ML estimates for materials that may not exist (not first-principles results).

compound  symmetry  method  G [GPa]
Al₈Zn₃Cu₄Ag₂  Pmmn, orthorhombic  ML-r2SCAN  51
Sc₂Si₂Sn₄Te₁₄Se  C2/c, monoclinic  ML-r2SCAN+rVV10  12.3
Ir₄PdPt₇O₂₄  Pmn2₁, orthorhombic  ML-r2SCAN  100
VGa₂Al₈  C2/m, monoclinic  ML-r2SCAN  42.4
Sc₂VTe₅  Pc, monoclinic  ML-r2SCAN+rVV10  18.9
Cr₃MnAs₄  P2/m, monoclinic  ML-r2SCAN  55
Gd₂Fe₁₂Al₅  R3m, rhombohedral  ML-r2SCAN  62
CuFeAu₂O₆  C2/c, monoclinic  ML-r2SCAN+U  54
Cd₁₈Sn₁₁Ir₈Pd₁₁  Cmmm, orthorhombic  ML-r2SCAN  37.5
Ce₄PtO₉  F222, orthorhombic  ML-r2SCAN  65
Li₂LaGe₂Rh₆Pb  P-6m2, hexagonal  ML-r2SCAN  59
RaSr₄Ce₂SeO₁₁  C2, monoclinic  ML-r2SCAN  44.7
CaCu₂O₄  Pbcm, orthorhombic  ML-r2SCAN  47.8
Ge₉Si  R3m, rhombohedral  ML-LDA  55
Hf2ZrC3  P-3m1  ML-r2SCAN  188
Ca₄ScSn₃  I4/mcm, tetragonal  ML-r2SCAN  25.5